Estimated by a model fitted to DFT

ordered zincblende Si₀.₅Ge₀.₅ (F-43m), diffusion of interstitial cadmium, q=0
functional: ML-r2SCAN
migration barrier: 1.06 eV

C (Fd-3m), Al migration by the vacancy mechanism, diamond-cubic, on C's site, paired with a vacancy of C, charge -1
functional: ML-HSE06
migration barrier: 8.25 eV

orthorhombic disilicon dinitride oxide (Cmc2₁), diffusion of interstitial manganese, q=+1
functional: ML-predicted r2SCAN
migration barrier: 0.31 eV

fcc platinum (Fm-3m), diffusion of interstitial helium
functional: estimated r2SCAN
migration barrier: 0.64 eV

bixbyite scandium sesquioxide (Ia-3), diffusion of scandium-site lanthanum via scandium vacancies, q=-3
functional: estimated r2SCAN
migration barrier: 2.79 eV

GaP (F-43m), Cd migration by the vacancy mechanism, zinc-blende, on Ga's site, paired with a vacancy of Ga, charge -4
functional: surrogate r2SCAN
migration barrier: 2.1 eV

GaN (P63mc), Br migration by the interstitial mechanism, wurtzite, charge +3
functional: ML-r2SCAN
migration barrier: 1.35 eV

tetragonal strontium titanium trioxide (I4/mcm), diffusion of interstitial fluorine, q=+1
functional: surrogate HSE06
migration barrier: 2.29 eV

wurtzite zinc monoxide (P6₃mc), diffusion of interstitial palladium, q=+3
functional: ML-r2SCAN
migration barrier: 0.9 eV

GaAs (F-43m), Nb migration by the vacancy mechanism, zinc-blende, on Ga's site, paired with a vacancy of Ga, charge -1
functional: surrogate r2SCAN
migration barrier: 2.03 eV

cuprite red copper oxide (Pn-3m), diffusion of interstitial lanthanum, q=+3
functional: ML-r2SCAN
migration barrier: 0.83 eV

orthorhombic yttrium(III) fluoride (Pnma), diffusion of interstitial tantalum, q=0
functional: estimated HSE06
migration barrier: 1.32 eV

3C-carborundum (F-43m), diffusion of carbon-site arsenic via carbon vacancies, q=-1
functional: surrogate r2SCAN
migration barrier: 4.68 eV

ZnTe (F-43m), P migration by the interstitial mechanism, zinc-blende, charge +1
functional: surrogate r2SCAN
migration barrier: 0.55 eV

SiO2 (P3221), Nb migration by the interstitial mechanism, α-quartz, charge +5
functional: estimated r2SCAN
migration barrier: 1.21 eV

θ-aluminum(III) oxide (C2/m), diffusion of interstitial carbon, q=0
functional: ML-predicted r2SCAN
migration barrier: 1.66 eV

HfZrO4 (Pc), Cu migration by the interstitial mechanism, ordered ferroelectric, charge +2
functional: ML-predicted r2SCAN
migration barrier: 1.68 eV

bixbyite diindium trioxide (Ia-3), diffusion of interstitial germanium, q=+4
functional: surrogate HSE06
migration barrier: 1.47 eV

rocksalt tantalum(IV) carbide (Fm-3m), diffusion of carbon-site iron via carbon vacancies
functional: estimated r2SCAN
migration barrier: 5.52 eV

diamond-cubic elemental silicon (Fd-3m), diffusion of interstitial carbon, q=+2
functional: ML-estimated HSE06
migration barrier: 0.63 eV

rocksalt zirconium(III) nitride (Fm-3m), diffusion of nitrogen-site barium via nitrogen vacancies
functional: estimated r2SCAN
migration barrier: 3.61 eV

rhombohedral yttrium oxide fluoride (R-3m), diffusion of interstitial bismuth, q=+3
functional: ML-predicted r2SCAN
migration barrier: 1.94 eV

zincblende zinc monoselenide (F-43m), diffusion of interstitial scandium, q=+1
functional: estimated r2SCAN
migration barrier: 1.17 eV

zincblende indium monophosphide (F-43m), diffusion of interstitial ruthenium, q=+2
functional: ML-predicted r2SCAN
migration barrier: 1.36 eV